{"compound": "Rh in Cu at 500 K", "method": "ML-r2SCAN", "Gibbs energy of GB segregation [eV]": -0.13}
{"compound": "beryllium in aluminum at 800 K", "method": "ML-r2SCAN", "Gibbs energy of GB segregation [eV]": -0.37}
{"compound": "yttrium in cobalt at 600 K", "method": "ML-r2SCAN", "Gibbs energy of GB segregation [eV]": -1.51}
{"compound": "sodium in palladium at 550 K", "method": "ML-r2SCAN", "Gibbs energy of GB segregation [eV]": -0.25}
{"compound": "gallium in copper at 850 K", "method": "ML-r2SCAN", "Gibbs energy of GB segregation [eV]": -0.22}
{"compound": "nitrogen in molybdenum at 600 K", "method": "ML-r2SCAN", "Gibbs energy of GB segregation [eV]": -2.15}
{"compound": "barium in tantalum at 550 K", "method": "ML-r2SCAN", "Gibbs energy of GB segregation [eV]": -1.70}
{"compound": "indium in nickel at 600 K", "method": "ML-r2SCAN", "Gibbs energy of GB segregation [eV]": -0.74}
{"compound": "niobium in cobalt at 450 K", "method": "ML-r2SCAN", "Gibbs energy of GB segregation [eV]": -0.55}
{"compound": "nitrogen in copper at 450 K", "method": "ML-r2SCAN", "Gibbs energy of GB segregation [eV]": -0.66}
{"compound": "tantalum in palladium at 450 K", "method": "ML-r2SCAN", "Gibbs energy of GB segregation [eV]": -0.07}
{"compound": "Re in Pt at 400 K", "method": "ML-r2SCAN", "Gibbs energy of GB segregation [eV]": -0.03}